Approximate values: calculated results with some random noise added.

For an Al–Zr defect pair (AlHf–ZrHf) in ferroelectric orthorhombic hafnium oxide, the approximate HSE06 transition level above valence band (+1/0) is about 0.44 eV.
Within approximate HSE06, the binding energy (positive if they attract) (between neutral defects) for a P–P defect pair (PIn–PIn) in cubic indium phosphide (F4̄3m) comes to 1.0 eV.
The value we adopt for the approximate r2SCAN+rVV10 with HSE06 band edges hole barrier from the lower sheet into the upper of a CdCl₂/MoSTe van der Waals heterostructure (remark: this method failed a lab check: barrier for holes) is about 4.04 eV.
The approximate r2SCAN+rVV10 with HSE06 band edges result for the hole barrier from the lower sheet into the upper of a PdS₂/MoTeSe van der Waals heterostructure (remark: this method failed a lab check: barrier for holes) is about 0.5 eV.
The approximate r2SCAN+rVV10 with HSE06 band edges result for the hole barrier from the lower sheet into the upper of a PtSe₂/Bi₂Te₂Se van der Waals heterostructure (remark: this method failed a lab check: barrier for holes) is 0.48 eV.
If approximate r2SCAN+rVV10 with HSE06 band edges is used for Pnma IrSi(010) on Pa-3 PtAs2(110) (remark: this method failed a lab check: a barrier's change between two metals on one substrate), the resulting electron barrier is 0.2 eV.
For reference, the approximate r2SCAN binding energy (positive if they attract) (v_O(0) + v_O(0) → v_O–v_O(0)) for a vacancy–vacancy defect pair (VO–VO) in cubic yttrium oxide is about 0.15 eV.
Property: transition level below conduction band (-3/-4); system: a Be–vacancy defect pair (BeAl–VAl) in cubic aluminum arsenide (remark: Be_Al–v_Al can rearrange into a lower defect); approximate HSE06 value: about -0.02 eV.
Modelling 4H-SiC covered by a-Si₀.₈Ti₀.₂O₁.₂₂N₀.₅₂ (remark: a learned potential made the glass) with approximate r2SCAN with hybrid band edges, one finds that the hole barrier is 1.3 eV.
Evaluating the electron barrier for SiGe₃ covered by a-AlPO₄ (remark: a learned potential made the glass; this method failed its lab check) with approximate r2SCAN with hybrid band edges gives 4.1 eV.
With the approximate HSE06 functional, the binding energy (positive if they attract) (between neutral defects) for a N–H defect pair (N_O–Hᵢ) in IGZO (P2/m, chemically ordered alloy) works out to about 2.25 eV.
